A fitted model's guesses for possibly hypothetical materials (not calculations)

With ML-HSE, we obtain for Ge2B2P4O13 (Pba2) (remark: without LO-TO splitting) a highest optical phonon frequency at Γ of 1463 cm-1.

With ML-r²SCAN, we obtain for Nb4SnC2S (P-6m2) (remark: without LO-TO splitting) a highest optical phonon frequency at Γ of 585 cm-1.

Calculations on Cs3RbHf2Sc4Te12 (P-1) with ML-r2SCAN+rVV10 (remark: without LO-TO splitting) yield a highest optical phonon frequency at Γ of 238 cm-1.

With ML-r2SCANh, we obtain for CsSc(SeO3)2 (I222) (remark: without LO-TO splitting) a highest optical phonon frequency at Γ of 879 cm-1.

Calculations on LiMg(SeO4)F (Pnma) with ML-r²SCAN (remark: without LO-TO splitting) yield a highest optical phonon frequency at Γ of 949 cm-1.

With ML-r2SCAN+rVV10, we obtain for Na3SbS4 (I-43m) (remark: without LO-TO splitting) a highest optical phonon frequency at Γ of 373 cm-1.

With ML-r²SCAN, we obtain for LiPtTaO5 (Pnma) (remark: without LO-TO splitting) a highest optical phonon frequency at Γ of 863 cm-1.

Calculations on K3RuH5 (P4_2/nmc) with ML-r²SCAN (remark: without LO-TO splitting) yield a highest optical phonon frequency at Γ of 1861 cm-1.

Calculations on Zr2FeNiSb2 (I-42d) with ML-r²SCAN (remark: without LO-TO splitting) yield a highest optical phonon frequency at Γ of 264 cm-1.

Calculations on ScInO3 (P-1) with ML-r²SCAN (remark: without LO-TO splitting) yield a highest optical phonon frequency at Γ of 653 cm-1.

Calculations on DyO(TaO3) (Pcca) with ML-r2SCANh (remark: without LO-TO splitting) yield a highest optical phonon frequency at Γ of 888 cm-1.

With ML-r²SCAN, we obtain for BaSrAlTaO6 (P4/nmm) (remark: without LO-TO splitting) a highest optical phonon frequency at Γ of 829 cm-1.

With ML-r2SCANh, we obtain for ZrPoO4 (Pnna) (remark: without LO-TO splitting) a highest optical phonon frequency at Γ of 777 cm-1.

Calculations on Ra3Lu4O9 (P-1) with ML-PBE0 (remark: without LO-TO splitting) yield a highest optical phonon frequency at Γ of 674 cm-1.

With ML-r2SCAN+rVV10, we obtain for BeTlCuSnTe4 (P63/mmc) (remark: without LO-TO splitting) a highest optical phonon frequency at Γ of 487 cm-1.

Calculations on MgNiP2O7 (C2) with ML-PBEsol+U (remark: without LO-TO splitting) yield a highest optical phonon frequency at Γ of 1140 cm-1.

Calculations on Cs2K2Se (R-3m) with ML-r²SCAN (remark: without LO-TO splitting) yield a highest optical phonon frequency at Γ of 143 cm-1.

With ML-r²SCAN, we obtain for P2Cl4 (P-1) (remark: without LO-TO splitting) a highest optical phonon frequency at Γ of 535 cm-1.

Calculations on FeLa2AlO6 (R3) with ML-r2SCAN+U (remark: without LO-TO splitting) yield a highest optical phonon frequency at Γ of 717 cm-1.

With ML-r²SCAN, we obtain for CdGaO(BO3) (Ccc2) (remark: without LO-TO splitting) a highest optical phonon frequency at Γ of 1365 cm-1.

Calculations on CaLiN (P4_2/mmc) with ML-r²SCAN (remark: without LO-TO splitting) yield a highest optical phonon frequency at Γ of 622 cm-1.

Calculations on AsSbS3 (P2_1) with ML-r2SCAN+rVV10 (remark: without LO-TO splitting) yield a highest optical phonon frequency at Γ of 386 cm-1.

Calculations on Ba3CrP3 (P63/m) with ML-r²SCAN (remark: without LO-TO splitting) yield a highest optical phonon frequency at Γ of 392 cm-1.

Calculations on Tb3InO6 (Cmc2_1) with ML-r²SCAN (remark: without LO-TO splitting) yield a highest optical phonon frequency at Γ of 622 cm-1.

With ML-r2SCAN+U, we obtain for Cs6AuClO6 (P2_1/c) (remark: without LO-TO splitting) a highest optical phonon frequency at Γ of 699 cm-1.

With ML-r2SCAN+rVV10, we obtain for In2GeTe (I-42d) (remark: without LO-TO splitting) a highest optical phonon frequency at Γ of 244 cm-1.

Calculations on Co2Ni3P3 (Pbam) with ML-r²SCAN (remark: without LO-TO splitting) yield a highest optical phonon frequency at Γ of 443 cm-1.

Calculations on Li5Zr6Sn6Te21 (R-3m) with ML-r²SCAN (remark: without LO-TO splitting) yield a highest optical phonon frequency at Γ of 288 cm-1.

With ML-HSE, we obtain for CaCu2O2 (I41/amd) (remark: without LO-TO splitting) a highest optical phonon frequency at Γ of 634 cm-1.

Calculations on SrCaHfO4 (R-3m) with ML-r²SCAN (remark: without LO-TO splitting) yield a highest optical phonon frequency at Γ of 725 cm-1.

Calculations on Co3MnS4 (P-43m) with ML-r2SCAN+U (remark: without LO-TO splitting) yield a highest optical phonon frequency at Γ of 365 cm-1.

With ML-r2SCAN+rVV10, we obtain for Ag2CdSiTeSe3 (Cm) (remark: without LO-TO splitting) a highest optical phonon frequency at Γ of 406 cm-1.